1. Na5Li5As2Se8F4 (space group P-1): ML-r²SCAN shifted to the HSE06 gap α at 589 nm (direct transitions only) 0.1 per μm
2. C6H3Li2N3O7 (space group P2_1): ML-r²SCAN+rVV10 shifted to the HSE06 gap α at 589 nm (direct transitions only) 0.0 per μm
3. ordered Sc0.5Ga0.5N (space group Pmc2_1): ML-r²SCAN shifted to the HSE06 gap α at 589 nm (direct transitions only) 0.0 per μm
4. WSi2P4 (space group P6_3/mmc): ML-r²SCAN shifted to the HSE06 gap α at 589 nm (direct transitions only) 1.7 per μm